Within ML-r²SCAN, lithium palladium telluride (Li2Pd8Te) in Immm is found to have a predicted band gap of 0.00 eV.
FeSi(100) [P213] with a Ca3SnO(110) [Pm-3m] overlayer was studied in ML-r2SCAN+rVV10 (remark: this method failed a lab check), where its work of separation equals 1.80 J/m².
the β-Ga0.5Al1.5O3/β-Ga1.25Al0.75O3 heterojunction, coherently strained to (010)-oriented β-Al0.5Ga1.5O3 was studied in an ML model of a dielectric-dependent hybrid + spin-orbit coupling (remark: this method failed a lab check), where its hole barrier from the first layer into the second equals -0.16 eV.
C6Br4P4O2F8 in P-1 was studied in ML-r2SCAN+D4, where its shear modulus equals 4.36 GPa.